Surrogate-model predictions

Within ML-r2SCAN+rVV10, a Pd(111) (Fm-3m)/Ni3Si(111) (Pm-3m) stack is found to have an ideal work of separation of 4.09 J/m^2.

V(110) deposited on B-ended NbB2(0001) (aluminium diboride type) was studied in ML-r2SCAN+rVV10 (remark: this method has passed no lab check, and failed one on pairs that react), where its ideal work of separation equals 6.03 J/m^2.

Within ML-r2SCAN+rVV10, a SrGa4(103) (I4/mmm)/WB(112) (I4_1/amd) stack is found to have an ideal work of separation of 2.26 J/m^2.

a WN(0001) (P-6m2)/Ta3N5(001) (Cmcm) stack was studied in ML-r2SCAN+rVV10 (remark: this method failed a lab check: work of separation), where its ideal work of separation equals 3.97 J/m^2.

I4/mmm TiAl3(101) on F-43m CdSe(110) was studied in ML-r2SCAN+rVV10 (remark: this method failed a lab check: work of separation), where its ideal work of separation equals 1.74 J/m^2.

a CaTi2O4(001) (Cmcm)/Pd2B(101) (Pnnm) stack was studied in ML-r2SCAN+rVV10, where its ideal work of separation equals 2.07 J/m^2.

an Au(110) (Fm-3m)/TiAl(001) (P4/mmm) stack was studied in ML-r2SCAN+rVV10, where its ideal work of separation equals 4.35 J/m^2.

Within ML-r2SCAN+rVV10, a MoN(11-20) (P6_3mc)/AlGaN2(100) (Pmc2_1) [wurtzite (11-20)] stack (remark: this method failed a lab check: work of separation) is found to have an ideal work of separation of 3.17 J/m^2.